Machine-learning estimates, not calculations

{"formula": "hexagonal Hf (0001) deposited on cubic NdCd (100)", "xc": "surrogate r2SCAN+rVV10", "work of separation W_sep [J/m^2]": 2.63}
{"formula": "Pt(111) on C-ended W2C(110) (ζ-Fe2N structure)", "xc": "surrogate r2SCAN+rVV10", "remark": "this method has passed no lab check, and failed one on pairs that react", "work of separation W_sep [J/m^2]": 3.83}